Surrogate-model predictions

Ga(010) on VB(101) (CrB structure)
functional: ML-predicted r²SCAN+rVV10
remark: this method has passed no lab check, and failed one on pairs that react
separation work: 2.89 J m-2

rhombohedral NiS (11-20)/hexagonal Nb<sub>3</sub>Se<sub>4</sub> (10-10)
functional: ML-predicted r²SCAN+rVV10
ideal work of separation (W<sub>sep</sub>): 1.45 J m-2

tetragonal Nb<sub>3</sub>B<sub>2</sub> (100)/cubic Ca (111)
functional: ML-predicted r²SCAN+rVV10
ideal work of separation (W<sub>sep</sub>): 2.32 J m-2

hexagonal Ru (10-10)/cubic MgPd (111)
functional: ML-predicted r²SCAN+rVV10
ideal work of separation (W<sub>sep</sub>): 3.5 J m-2

fluorite-type NiSi<sub>2</sub> (111)/cubic SrCl<sub>2</sub> (111)
functional: ML-predicted r²SCAN+rVV10
remark: this method failed a lab check: work of separation
ideal work of separation (W<sub>sep</sub>): 0.28 J m-2

kagome CoSn (0001)/rhombohedral Bi<sub>2</sub>Te<sub>3</sub> (0001)
functional: ML-predicted r²SCAN+rVV10
remark: this method failed a lab check: work of separation
ideal work of separation (W<sub>sep</sub>): 1.1 J m-2

tetragonal InGaP<sub>2</sub> (100) [zincblende (110)]/β-KBiS<sub>2</sub> (10-14)
functional: ML-predicted r²SCAN+rVV10
ideal work of separation (W<sub>sep</sub>): 0.65 J m-2

cubic HfRu (110)/bcc Ta (110)
functional: ML-predicted r²SCAN+rVV10
ideal work of separation (W<sub>sep</sub>): 5.46 J m-2

Fm-3m CaTe(100) on R-3m Ca2PI(0001)
functional: ML-predicted r²SCAN+rVV10
ideal work of separation (W<sub>sep</sub>): 0.19 J m-2

SiC (111)B [F-43m]/half-Heusler TmNiSb (110)
functional: ML-predicted r²SCAN+rVV10
ideal work of separation (W<sub>sep</sub>): 2.8 J m-2

orthorhombic Ta<sub>5</sub>B<sub>6</sub> (010)/orthorhombic LaAsTe (100)
functional: ML-predicted r²SCAN+rVV10
remark: this method failed a lab check: work of separation
ideal work of separation (W<sub>sep</sub>): 1.16 J m-2

orthorhombic Nb<sub>2</sub>B<sub>3</sub> (010)/cubic NaF (100)
functional: ML-predicted r²SCAN+rVV10
remark: this method failed a lab check: work of separation
ideal work of separation (W<sub>sep</sub>): 1.14 J m-2

orthorhombic CaNb<sub>2</sub>O<sub>4</sub> (010)/hexagonal K<sub>3</sub>P (10-10)
functional: ML-predicted r²SCAN+rVV10
ideal work of separation (W<sub>sep</sub>): 0.77 J m-2

hexagonal MgB<sub>2</sub> (10-10)/tetragonal AlInAs<sub>2</sub> (001) [zincblende (100)]
functional: ML-predicted r²SCAN+rVV10
remark: this method failed a lab check: work of separation
ideal work of separation (W<sub>sep</sub>): 1.54 J m-2

hexagonal NbN (10-10)/orthorhombic CoGe<sub>2</sub> (111)
functional: ML-predicted r²SCAN+rVV10
ideal work of separation (W<sub>sep</sub>): 1.45 J m-2

cubic V<sub>3</sub>Sn (100)/tetragonal AuI (001)
functional: ML-predicted r²SCAN+rVV10
remark: this method failed a lab check: work of separation
ideal work of separation (W<sub>sep</sub>): 1.15 J m-2

B2 TiTc (100)/cubic SrTl (110)
functional: ML-predicted r²SCAN+rVV10
ideal work of separation (W<sub>sep</sub>): 2.28 J m-2

orthorhombic SiS<sub>2</sub> (100)/tetragonal KAgO (101)
functional: ML-predicted r²SCAN+rVV10
ideal work of separation (W<sub>sep</sub>): 0.23 J m-2

cubic Ca (100)/trigonal Ta<sub>2</sub>C (0001)
functional: ML-predicted r²SCAN+rVV10
ideal work of separation (W<sub>sep</sub>): 2.08 J m-2

Cu3Au-type PaIr<sub>3</sub> (110)/cubic LaS (100)
functional: ML-predicted r²SCAN+rVV10
ideal work of separation (W<sub>sep</sub>): 2.57 J m-2

tetragonal Hf<sub>2</sub>Si (211)/cubic Fe (110)
functional: ML-predicted r²SCAN+rVV10
ideal work of separation (W<sub>sep</sub>): 4.08 J m-2

cubic ScSe (100)/orthorhombic HfSi<sub>2</sub> (010)
functional: ML-predicted r²SCAN+rVV10
ideal work of separation (W<sub>sep</sub>): 1.88 J m-2

VN (001) with a La (001) overlayer
functional: ML-predicted r²SCAN+rVV10
remark: this method has passed no lab check, and failed one on pairs that react
separation work: 2.03 J m-2

Fm-3m TaN(100) on I4/mcm Ni2B(110)
functional: ML-predicted r²SCAN+rVV10
ideal work of separation (W<sub>sep</sub>): 3.1 J m-2